Estimated by a model fitted to DFT

{"formula": "Al(001) on Ti-ended Ti3AlC2(0001) (312 MAX structure)", "xc": "estimated r2SCAN+rVV10", "remark": "this method has passed no lab check, and failed one on pairs that react", "work of interfacial separation per unit area [J/m2]": 3.99}
{"formula": "tetragonal YSi2 (001) on cubic PtIn2 (111)", "xc": "estimated r2SCAN+rVV10", "interface separation energy [J/m2]": 1.46}
{"formula": "tetragonal TiAl (110) on cubic KMgF3 (110)", "xc": "estimated r2SCAN+rVV10", "remark": "this method failed a lab check: work of separation", "interface separation energy [J/m2]": 0.85}
{"formula": "cubic PrN (100) on trigonal Ho2O2Se (01-11)", "xc": "estimated r2SCAN+rVV10", "interface separation energy [J/m2]": 1.22}
{"formula": "orthorhombic MoP2 (111) on hexagonal Co (10-11)", "xc": "estimated r2SCAN+rVV10", "interface separation energy [J/m2]": 3.9}
{"formula": "hexagonal C (0001) on hexagonal NbGe2 (10-10)", "xc": "estimated r2SCAN+rVV10", "interface separation energy [J/m2]": 0.73}
{"formula": "cubic Ni (100) on cubic ScSe (100)", "xc": "estimated r2SCAN+rVV10", "interface separation energy [J/m2]": 2.47}
{"formula": "hexagonal NbSe2 (0001) on tetragonal HfO2 (001)", "xc": "estimated r2SCAN+rVV10", "remark": "this method failed a lab check: work of separation", "interface separation energy [J/m2]": 0.33}